Estimates, from a fitted model

# ML-estimated volume per atom [Å³]; ML-estimated heat of formation [eV/at.]
Ga2Pd6Gd3 = 18.47 -0.9
VH6C2SNO5 = 9.28 -0.9
Cs2In6Si0.15Ge2.85Te14 = 36.5 -0.45
CuTiCa3O6 = 12.10 -2.9
PbNa2ZrS4 = 22.6 -1.4
TiH5N5O3 = 9.73 -0.62
Cs5SiSb0.9As2.1 = 40.4 -0.56
K2Mg3Sr2Br12 = 31.4 -2.1
Tb2Pd2Pb0.85Si0.15 = 21.8 -0.9
CsHg2Se2NO4F6 = 17.26 -1.3
Ba3K3InP4 = 32.1 -0.9
IrSrBa2S6 = 24.9 -1.6
SnCaBa3O6 (R-3c, rhombohedral) = 16.65 -2.8
InTiLiO4 (Pnma, orthorhombic) = 11.16 -2.6
CoReSi = 12.13 -0.37
Cl5H4In2S2 = 20.6 -0.77